Estimated by a model fitted to DFT

{"compound": "3C-SiC", "system": "complex of interstitial vanadium and a sulfur-on-carbon substitution", "method": "surrogate HSE06", "remark": "shallow levels aren't counted", "(3+/2+) level relative to the valence band maximum [eV]": 0.89}
{"compound": "sapphire (Al2O3)", "system": "F at a site normally held by O adjacent to P at a site normally held by Al", "method": "ML-estimated HSE06", "remark": "shallow levels aren't counted", "ε(-3/-5) above the valence band maximum [eV]": 7.52}
{"compound": "beta-Ga2O3", "system": "Fe_Ga-Si_O complex", "method": "ML-predicted HSE06", "remark": "shallow levels aren't counted", "position of the 0/-1 level above the VBM [eV]": 3.37}
{"compound": "monoclinic ZrO2", "system": "B_Zr-Se_O complex", "method": "ML-estimated HSE06", "remark": "shallow levels aren't counted", "transition level above valence band (-1/-3) [eV]": 5.2}
{"compound": "monoclinic HfO2", "system": "O at an interstitial site and Lu at a site normally held by Hf on neighbouring sites", "method": "surrogate HSE06", "remark": "shallow levels aren't counted", "location of ε(0/-1) above the valence band edge [eV]": 1.22}
{"compound": "wurtzite GaN", "system": "nearest-neighbour pair of the In_Ga substitutional defect and a single N vacancy", "method": "surrogate HSE06", "remark": "shallow levels aren't counted", "transition level above valence band (+3/+2) [eV]": 0.16}
{"compound": "MgO", "space_group": "Fm-3m", "system": "Zr_Mg-V_O pair", "method": "surrogate HSE06", "remark": "shallow levels aren't counted", "+3/+2 level relative to the VBM [eV]": 2.48}
{"compound": "beta-Si3N4", "system": "interstitial C beside Y substituting for Si", "method": "ML-estimated HSE06", "remark": "shallow levels aren't counted", "-1/-2 level relative to the VBM [eV]": 4.18}
{"compound": "bulk 2H-MoS2", "system": "Se occupying one S site as a nearest neighbour of Ca on the Mo sublattice", "method": "surrogate HSE06", "remark": "shallow levels aren't counted", "thermodynamic -1/-2 level above the valence band [eV]": 0.64}
{"compound": "bulk hexagonal BN", "system": "nearest-neighbour pair of a single Cl atom replacing N and the Si-on-B substitution", "method": "surrogate HSE06", "remark": "shallow levels aren't counted", "transition level above valence band (+3/+1) [eV]": 1.14}
{"compound": "bixbyite In2O3", "system": "Be on In's site next to interstitial Fe", "method": "ML-HSE06", "remark": "shallow levels aren't counted", "transition level above valence band (+1/0) [eV]": 2.54}
{"compound": "rutile SnO2", "system": "nearest-neighbour configuration of F substituting for O and a single La atom replacing Sn", "method": "ML-predicted HSE06", "remark": "shallow levels aren't counted", "transition level above valence band (+2/+1) [eV]": 0.08}
{"compound": "diamond cubic Si", "space_group": "Fd-3m", "system": "Pd on Si's site next to Pt on Si's site", "method": "ML-HSE06", "remark": "shallow levels aren't counted", "transition level above valence band (+2/+1) [eV]": 0.06}
{"compound": "wurtzite AlN", "space_group": "P63mc", "system": "C_Al-Fe_Al complex", "method": "ML-estimated HSE06", "remark": "shallow levels aren't counted", "(+2/+1) level measured from the valence band maximum [eV]": 0.32}
{"compound": "In0.5Ga0.5As, with In and Ga in alternate (001) planes (the real alloy is mostly random)", "system": "complex of an empty Ga lattice site and a single La atom replacing Ga at nearest-neighbour separation", "method": "ML-HSE06", "remark": "shallow levels aren't counted", "-1/-2 charge-state transition energy above the VBM [eV]": 0.45}
{"compound": "Ge-I", "system": "first-neighbour pair formed by a single Ta atom replacing Ge and the N interstitial", "method": "ML-HSE06", "remark": "shallow levels aren't counted", "thermodynamic charge transition level (+1/0) from the valence band [eV]": 0.13}